Machine-learning estimates, not calculations

compound & symmetry & system & functional & remark & result \\
\hline
polar orthorhombic hafnium oxide & #29 & complex of Li at an interstitial site and an O interstitial & ML-predicted HSE06 & shallow levels aren't counted & trap level Et − Ev (+/-) 2.06 eV \\
monoclinic gallium oxide & - & complex of an In dopant on a Ga site and a Mn dopant on a Ga site & ML-predicted HSE06 & shallow levels aren't counted & trap level Et − Ev (+/0) 1.7 eV \\
rutile tin dioxide & - & complex of Be at an interstitial site and H at an interstitial site & surrogate HSE06 & shallow levels aren't counted & trap level Et − Ev (3+/+) 2.66 eV \\
HZO & #7 & complex of a P dopant on an O site and a Sb dopant on a Zr site, ordered arrangement of the alloy atoms & ML-predicted HSE06 & shallow levels aren't counted & trap level Et − Ev (6+/4+) 1.83 eV \\
alpha-gallium nitride & - & complex of an Y dopant on a Ga site and Co at an interstitial site & surrogate HSE06 & shallow levels aren't counted & trap level Et − Ev (3+/2+) 0.12 eV \\
α-quartz silica & - & complex of an Al dopant on a Si site and H at an interstitial site & ML-HSE06 & shallow levels aren't counted & trap level Et − Ev (0/2-) 6.41 eV \\
rutile germanium dioxide & #136 & complex of a Sc dopant on a Ge site and a Zn dopant on a Ge site & ML-predicted HSE06 & shallow levels aren't counted & trap level Et − Ev (+/0) 0.2 eV \\
4H-silicon carbide & - & complex of a F dopant on a C site and a S dopant on a C site & ML-HSE06 & shallow levels aren't counted & trap level Et − Ev (2+/+) 2.04 eV \\
rock-salt magnesium oxide & - & complex of an As dopant on a Mg site and Na at an interstitial site & ML-predicted HSE06 & shallow levels aren't counted & trap level Et − Ev (0/-) 6.25 eV \\
h-boron nitride & #194 & complex of a La dopant on a B site and a N interstitial & ML-HSE06 & shallow levels aren't counted & trap level Et − Ev (2+/+) 0.03 eV \\
monoclinic zirconia & #14 & complex of a La dopant on a Zr site and a vacant Zr site & ML-predicted HSE06 & shallow levels aren't counted & trap level Et − Ev (0/-) 1.17 eV \\
ZrSiO4 & I41/amd & Hf on Si's site next to Sc on Zr's site & ML-predicted HSE06 & shallow levels aren't counted & trap level Et − Ev (+/0) 0.28 eV \\
zircon-type hafnium silicate & - & complex of an As dopant on a Hf site and a Na dopant on a Si site & estimated HSE06 & shallow levels aren't counted & trap level Et − Ev (+/0) 1.28 eV \\
2H-tungsten diselenide & - & complex of a Ga dopant on a W site and Ni at an interstitial site & ML-predicted HSE06 & shallow levels aren't counted & trap level Et − Ev (+/0) 0.03 eV \\
2H-aluminum nitride & - & complex of a Sc dopant on an Al site and a Zr dopant on an Al site & surrogate HSE06 & shallow levels aren't counted & trap level Et − Ev (+/0) 4.26 eV \\
beta-Si3N4 & P63/m & Ag on Si's site next to Al on Si's site & ML-HSE06 & shallow levels aren't counted & trap level Et − Ev (3-/4-) 3.74 eV \\